Rough figures, taken from calculations and perturbed at random.

[approximate DFT-r2SCAN] The dopant energy at the interface relative to that in bulk Al0.5Ga0.5As for Al- or Ga-site Mn at the Al0.5Ga0.5As-on-GaAs(001) interface (1.56×10¹⁴/cm²) is 0.02 eV.
Applied to vacancy-mediated vanadium diffusion on the Ag sublattice in fcc Ag, approximate DFT-r2SCAN gives the highest transition-state energy among solute hops as 0.29 eV.
Going by approximate PBE0, the binding energy (positive means attraction) for Hf_Al⁺ + V_N⁺ -> (Hf_Al–V_N)²⁺ for Hf on Al's site next to a vacancy of N in wurtzite AlN (P63mc) should be about -0.71 eV.
Within approximate r²SCAN+rVV10 with HSE06 band edges, the conduction-band edge of MoSe2 above that of ZnTe for hexagonal MoSe2(0001) deposited on zinc-blende ZnTe(110) comes to about -0.4 eV.
